Estimates, from a fitted model

# ML-estimated energy gap [eV]; ML-estimated atomic volume [Å^3]; ML-estimated coefficient of thermal conductivity [W m⁻¹ K⁻¹]; ML-estimated static dielectric constant; ML-estimated formation enthalpy [eV/atom]
Ho0.94Er0.06TaO4: 5.06 12.2 2.61 17 -3.57
ZnS0.81O0.19: 3.10 18.2 5.7 9 -1.14
Bi4CdAl2Se6S4: 1.08 25 0.54 47 -0.61
EuNi0.1Hg0.9GeSe4: 1.92 27 0.68 15 -0.91
Li3Mg2In3Te8: 2.02 32 1.92 9 -0.77
Cu0.864Ag0.096GaTe2: 1.25 27 3.69 12 -0.35
Pmc2_1 La4O3S3: 3.54 21 3.08 19 -3.29
P4/nmm ErBrO: 5.59 19.9 3.56 12 -3.28
Ba1.724F2.447Cl0.8I0.2: 7.34 22 1.67 8 -3.82
Y0.2Bi0.8FeS3: 0.49 22 1.40 37 -0.63
CuVRb2Br6: 1.68 30 0.60 8.0 -1.40
AgAl0.22Ga0.78O2: 2.58 12.0 4.43 11 -1.62
P4/nmm HoSeF: 2.55 19.4 3.26 15 -3.14
EuKSiO4: 3.36 14.2 4.01 10 -3.13
R3c MgNa2GeS4: 3.62 21 1.36 11 -1.19
CdTl4ZrF10: 4.80 18.0 0.54 24 -2.57
La4K2O7: 4.89 18.1 1.75 22 -3.23
CoCd0.06Sb1.94Te4: 0.31 28 0.98 61 -0.16
Al5H5OsBrNO4: 3.64 12.8 3.31 7.4 -1.65
RuO1.2S0.8: 1.45 11.9 12.9 15 -1.05
CdGa1.92In0.08S4: 3.40 23 2.35 9 -0.89
YRbI4: 3.63 44 0.56 6.9 -1.64
AlMg2EuN3: 1.97 13.2 5.4 15 -1.22
BiCuOS0.68Se0.32: 0.95 16.6 0.80 100 -0.76